Predictions of a model fitted to DFT (not simulated directly):

When amorphous silicon aluminum oxynitride (Al/(Si+Al) = 0.46, N/(N+O) = 0.36) is calculated with ML-HSE06 (remark: a learned potential made the glass), the estimated electronic band gap taking tail states into account is 4.43 eV.
We ran ML-G0W0 with spin-orbit coupling on InAuP (#160) and found that its estimated E_gap is 0.56 eV.
We ran ML-r²SCAN+rVV10 with HSE06 band edges on the 1L-MoSi2N4/CoSi2(111) interface (remark: this method failed a lab check) and found that its n-type barrier height is 1.29 eV.
When cubic TaC(100) on orthorhombic Ca2SiO4(100) is calculated with ML-r²SCAN+rVV10 with HSE06 band edges (remark: this method failed a lab check), the n-type barrier height is 2.06 eV.
When amorphous Sb32As12S56 is calculated with ML-r²SCAN+D3 (remark: a learned potential made the glass), the ΔEf is -0.17 eV/atom.
When Ni3GaB (P63/mmc) is calculated with ML-r²SCAN, the estimated E_gap is 0.00 eV.
We ran ML-r²SCAN on ZnPdRhMn (#99) and found that its ħω_p is 3.82 eV.
When ZrSn3Pb2Se12 (C2) is calculated with ML-r²SCAN+rVV10, the hole effective mass is 1.00 m₀.
When the (201) surface of Y3Hf5Cu2 (P4/mbm) is calculated with ML-r²SCAN, the work function is 3.48 eV.
We ran ML-r²SCAN+rVV10 on the 1L-HfS2/Ta(111) interface and found that its work of adhesion W_adh for rigid separation is 2.43 J m-2.
We ran ML-r²SCAN on Sc2OCu (Pnma) and found that its ħω_p is 2.26 eV.
We ran ML-r²SCAN on Mg2PN3 (Cmc21) and found that its clamped-ion permittivity ε∞ computed with the r2SCAN functional is 4.07.